Surrogate-model predictions

{"formula": "sapphire (Al2O3)", "case": "hafnium substituting for aluminum paired with tin at an aluminum site", "xc": "estimated HSE06", "remark": "shallow levels aren't counted", "-1/-2 level relative to the VBM [eV]": 7.46}
{"formula": "4H-SiC", "case": "single N interstitial and the Co_i defect on neighbouring sites", "xc": "estimated HSE06", "remark": "shallow levels aren't counted", "ε(+2/+1) referenced to the valence band edge [eV]": 0.44}
{"formula": "HfO2", "sg": "Pca21", "case": "1NN complex of the Ba-on-Hf substitution with a single Sc atom replacing Hf", "xc": "estimated HSE06", "binding energy associated with Ba_Hf(-2) + Sc_Hf(-1) → Ba_Hf–Sc_Hf(-3) [eV]": -0.17}
{"formula": "GeO2", "case": "Sb interstitial [+1], rutile", "xc": "ML-predicted r2SCAN", "migration enthalpy [eV]": 0.87}
{"formula": "diamond cubic Si", "sg": "Fd-3m", "case": "Mo_Si-Ni_i pair", "xc": "ML-predicted HSE06", "binding energy evaluated at the conduction band's bottom [eV]": 0.16}
{"formula": "zinc-blende AlAs", "sg": "F-43m", "case": "nearest-neighbor pair of an extra, interstitial H atom and F at an As site", "xc": "estimated HSE06", "reaction energy gain for F_As(0) + H_i(+1) → F_As–H_i(+1) [eV]": 2.1}
{"formula": "GaN", "sg": "P63mc", "case": "vacancy-mediated Zn_Ga (V_Ga partner) carrying total charge -3, wurtzite", "xc": "ML-predicted HSE06", "migration barrier [eV]": 2.28}
{"formula": "ZnO", "case": "+3 state of interstitial N atoms, wurtzite", "xc": "estimated r2SCAN", "migration barrier [eV]": 1.41}
{"formula": "In2O3", "case": "diffusing Mo interstitials carrying total charge +3, bixbyite", "xc": "ML-predicted r2SCAN", "diffusion barrier [eV]": 1.77}
{"formula": "HfZrO4", "sg": "Pc", "case": "Ga-on-Hf substitution immediately neighbouring substitutional La on the Zr site, an ordered alloy", "xc": "estimated HSE06", "remark": "shallow levels aren't counted", "location of ε(+1/0) above the valence band edge [eV]": 0.65}
{"formula": "2H-WS2", "case": "Cl in place of one S atom beside Cd at a W site", "xc": "estimated HSE06", "neutral complex dissociation energy [eV]": 2.14}
{"formula": "alpha-quartz SiO2", "sg": "P3221", "case": "vacancy of O next to interstitial H", "xc": "ML-estimated HSE06", "remark": "shallow levels aren't counted", "transition level above valence band (+3/+1) [eV]": 1.3}